* HfPN (space group P4/nmm): ML-r²SCAN electrical resistivity at 300 K 22 μΩ-cm